Machine-learning estimates for real and hypothetical materials (not simulated directly).

Task: estimate the ML-r²SCAN+rVV10 result for rhombohedral Ba₂PCl(10-14) with a cubic SiGe(110) overlayer.
Answer: interfacial dipole 2.42 eV

Q: What does ML-r²SCAN+rVV10 give for orthorhombic CaSnO₃(001) with a rhombohedral KErS₂(10-14) overlayer?
A: The interfacial dipole is -0.41 eV.

Q: What does ML-r²SCAN+rVV10 give for trigonal CaCd₂Sb₂(0001) with a rhombohedral BaGeF₆(11-20) overlayer?
A: The interfacial dipole is -0.24 eV.

Q: What does ML-r²SCAN+rVV10 give for rhombohedral GaF₃(01-12) with a cubic PrN(100) overlayer?
A: The interfacial dipole is -2.52 eV.

Task: estimate the ML-r²SCAN+rVV10 result for hexagonal InN(10-10) with an orthorhombic NiGe(101) overlayer.
Answer: interfacial dipole 0.23 eV

Q: What does ML-r²SCAN+rVV10 give for tetragonal CuGaS₂(101) with a tetragonal HgI₂(001) overlayer?
A: The interfacial dipole is -0.51 eV.

Task: estimate the ML-r²SCAN+rVV10 result for P-3m1 BaMg2P2(10-11) on F-43m GaAs(110).
Answer: interfacial dipole -1.52 eV

Task: estimate the ML-r²SCAN+rVV10 result for trigonal Mg₄Nb₂O₉(0001) with a rhombohedral CsICl₂(01-12) overlayer.
Answer: interfacial dipole -0.08 eV